Surrogate-model predictions

According to estimated r2SCAN+rVV10, a tetragonal Cs₂HgO₂ (001)/cubic BeTe (110) stack has an interface separation energy of 0.22 J/m².

According to estimated r2SCAN+rVV10, an orthorhombic Zr₂Se (010)/cubic Nb₃Te (111) stack has an interface separation energy of 3.18 J/m².

According to estimated r2SCAN+rVV10, Ca-terminated orthorhombic perovskite-structured CaTiO₃ (010) covered by Ta (110) (remark: this method failed a lab check: a work of adhesion's change between two substrates) has a work of interfacial separation per unit area of 1.69 J/m².

At the estimated r2SCAN+rVV10 level, P63/mmc La(0001) on C2/c Nb2O5(001) (remark: this method failed a lab check: work of separation) shows an interface separation energy of 2.41 J/m².